formula	method	remark	CBM of the second layer relative to the first layer [eV]
interface of SrHfO3 with KTa0.75Nb0.25O3, pseudomorphic on PbSnO3(001)	an ML model of a dielectric-dependent hybrid + SOC	this method failed a lab check	-2.60